Learned estimates of DFT results for possibly hypothetical materials (not calculations)

| Formula | Symmetry | Theory | Energy offset of the next same-spin conduction band [eV] |
|---|---|---|---|
| K2RbIr2Br6F5 | P-3m1 | ML-r²SCAN | 0.8 |
| CsGdCr2O8 (cesium gadolinium chromium oxide) | R3 | ML-r²SCAN | 0.1 |
| CoO(OH) | Pnma | ML-r²SCAN+U | 0.0 |
| Rb2LiCrH6 (rubidium lithium chromium hydride) | P-3m1 | ML-r²SCAN | 0.1 |
| PbMn2O6 (lead manganese oxide) | P-31m | ML-r²SCAN+U | 0.7 |
| KMnAsCl6 | P4/mcc | ML-r²SCAN+U | 0.0 |
| In2Ru2O7 | Fd-3m | ML-r²SCAN | 0.1 |
| LaCu3O6 (lanthanum copper oxide) | C2/m | ML-r²SCAN | 0.1 |
| Sr4CoZrO8 (strontium cobalt zirconium oxide) | Cmc21 | ML-r²SCAN+U | 0.0 |
| Mg2Mn4V2P3O20 | P-1 | ML-r²SCAN+U | 0.1 |
| Tl3MoF6 | R-3m | ML-r²SCAN | 0.6 |
| CuSi9H12N2O7 | C2 | ML-r²SCAN+rVV10 | 1.2 |